Estimates, from a fitted model

For each compound: ML-estimated highest optical mode frequency [cm-1]; ML-estimated volume per atom [Å³ per atom]; ML-estimated melting point [kelvins]; ML-estimated formation enthalpy [eV per atom]; ML-estimated Debye temperature [kelvin]
InSb3 is 147, 28.8, 638, -0.06, 175
Rb3Tl2I5 is 95.4, 44.6, 711, -1.24, 99.0
rhombohedral Mn0.6Fe0.4CO3 (R-3c, #167) is 1442, 10.16, 1189, -1.70, 501
RbAlH2CO5 is 3039, 11.43, 890, -2.05, 407
cubic Ti3InGe (Pm-3m, #221) is 338, 17.57, 1692, -0.46, 360
Si0.98Te0.02O2 is 1185, 13.17, 1451, -3.10, 564
TmGaTi is 254, 20.5, 1721, -0.52, 309
YbInO3 is 628, 13.30, 2345, -2.86, 410
Ca(LiO)2 is 520, 10.67, 1874, -2.55, 720
BeAl1.9917Cr0.006In0.0007Ga0.0016O4 is 898, 8.15, 2218, -3.42, 1040
EuAgGe is 178, 22.7, 1323, -0.58, 217
SrY2Ho6NiO14 is 722, 13.30, 2355, -3.60, 440
Yb2Se4O11 is 924, 15.16, 994, -1.81, 252
FeN3 is 1724, 11.41, 776, 0.48, 447
Tl3BiS3 (R3c) is 289, 27.4, 703, -0.39, 121
Pb2Ca2O7 is 660, 13.58, 1625, -1.90, 397
Bi2O6S is 1151, 13.52, 1181, -1.46, 290
SnHfF6 (Cmme) is 573, 13.92, 860, -3.35, 268
BVO4 is 1224, 11.98, 1028, -2.42, 460
CaMg0.9Fe0.1SiO4 is 965, 12.44, 1842, -3.27, 601
Br0.85I0.15 is 252, 34.7, 358, -0.15, 115
tetragonal Rh2Ga8S (P4_2/mnm, #136) is 338, 17.36, 979, -0.45, 292
SrSiP2O8 is 1250, 11.65, 1387, -2.96, 581
C3BrNO4 is 2401, 15.93, 394, -0.61, 199
CsAlC2 is 1392, 23.1, 1311, -0.01, 242
NbAg(PSe3)2 is 495, 23.8, 976, -0.39, 180
Ce3Si2IO8 is 947, 15.29, 2100, -3.45, 382
CsMo2O6 is 999, 17.63, 1069, -2.10, 243
Sr0.2Ca0.8Au2 is 189, 22.1, 1294, -0.62, 161
Cl3Nb8S21 is 485, 20.8, 1224, -1.03, 268
K5AlO4 is 624, 18.44, 1209, -2.01, 319
BaCa0.95Fe0.05Cl4 is 248, 28.4, 1045, -2.81, 237